Values estimated by a neural network for materials that may not exist (not first-principles results)

At the ML-DFT-r2SCAN level, a-Ga$_{0.73}$Hf$_{0.18}$Sn$_{0.09}$O$_{1.64}$ (remark: a learned potential made the glass) shows a static dielectric constant of 13.0.

According to ML-DFT-r2SCAN, a-Ta$_{0.43}$Nb$_{0.4}$La$_{0.17}$O$_{2.33}$ (remark: a learned potential made the glass) has a static dielectric constant of 20.6.